β-Ga2O3–β-(In0.25Ga0.75)2O3 heterointerface, pseudomorphic on β-Al0.5In0.5GaO3(−201) by an ML model of a dielectric-dependent hybrid with spin–orbit coupling (remark: this method failed a lab check) -> electron barrier from the first layer into the second 0.00 eV
I23 Bi12GeO20(110)/P63mc AlN(11-20) junction by ML-r2SCAN+rVV10 with HSE06 band edges -> valence offset (film less substrate) -0.12 eV
thallium lithium niobium selenide (TlLi2NbSe4) in Ama2, vacant thallium site, in the growth environment that most promotes this defect by ML-r2SCAN+rVV10 with HSE06 band edges (remark: further charges may be stable) -> formation energy with Fermi level in mid gap 0.31 eV
Imm2 Cu2SnTe3(010)/R3m MoS2(0001) by ML-r2SCAN+rVV10 (remark: this method failed a lab check) -> work of separation 0.20 J/m²
K(110) on HfN(110) (rock salt structure) by ML-r2SCAN+rVV10 (remark: this method failed a lab check) -> work of separation 1.20 J/m²
Zn in P6/mmm, dilute solid solution of indium by ML-r²SCAN -> heat of solution from its element 0.44 eV
yttrium hafnium vanadium oxide (YHf2VO8) in I222 by ML-r²SCAN -> bulk modulus 177 GPa
zirconium gold germanide (Zr2Au2Ge) in Pmma, (001) surface by ML-r²SCAN -> work function 4.53 eV
MgCs2GeO4 in C2/m, (100) surface by ML-r²SCAN -> surface energy 0.34 J/m2
Zn15NiGe16Sb16As16 in P1 by ML-r2SCAN+rVV10 -> energy of formation -0.10 eV/atom
Si0.09375Ge0.8125Sn0.09375–SiSn (3.125% Sn) heterointerface, pseudomorphic on Ge(001) by ML-HSE06 with spin–orbit coupling (remark: this method failed a lab check) -> electron barrier from the first layer into the second -0.72 eV
barium copper selenide (Ba2CuSe3) in P4/nmm by ML-r²SCAN -> energy of formation -1.63 eV/atom
BL NbFeTe4 by ML-r2SCAN+rVV10 (remark: this method failed a lab check) -> work of separation 0.365 J/m²
Si0.5625Ge0.4375/Si0.4375Ge0.5625 on Si(110) by ML-HSE06 with spin–orbit coupling (remark: this method failed a lab check) -> hole barrier from the first layer into the second -0.13 eV
TiTa2Hf2GeN3 in P3m1, neutral vacant germanium site, Ge-rich conditions by ML-r²SCAN -> defect formation energy 1.01 eV
melt-quenched amorphous 77Y2O3–23Al2O3 (mol%) by ML-r²SCAN (remark: a learned potential made the glass) -> static dielectric constant 16.4
lithium zinc tin selenide (Li2ZnSnSe4) in I-4 by ML-HSE -> static permittivity 8.0
InGaAs (56.25% In)–AlAsSb (87.5% Sb) heterointerface, pseudomorphic on AlSb(001) by ML-HSE06 with spin–orbit coupling (remark: this method failed a lab check) -> hole barrier from the first layer into the second 0.08 eV
strontium hafnium selenide (SrHfSe3) in Pnma, vacant selenium site by ML-r2SCAN with HSE06 band edges (remark: further charges may be stable) -> transition level above valence band (+1/0) 1.40 eV
Ca3ZrSc2Si3Ag4 in R-3m by ML-r²SCAN -> bulk modulus 66 GPa
melt-quenched amorphous Si0.82Al0.18O1.163N0.498 by ML-r²SCAN (remark: a learned potential made the glass) -> formation energy -2.29 eV/atom
Nb4Ga2As in Pbam, (111) surface by ML-r²SCAN -> work function 3.99 eV
Zr2Sc3CrInB7 in P6/mmm by ML-r²SCAN -> estimated band gap 0.00 eV
KVN2 in R-3m, (10-11) surface, from the bulk band edges by ML-r²SCAN -> ionization energy 2.96 eV